Predictions of a model fitted to DFT for real and hypothetical materials (not first-principles results):

a-Ge19S22Se59 by ML-r²SCAN+rVV10 (remark: a learned potential made the glass) => E_form -0.1 eV atom⁻¹
Y2CaSi3Se7 (130) (#21) by ML-r²SCAN+rVV10 => ionization potential (IP) 4.7 eV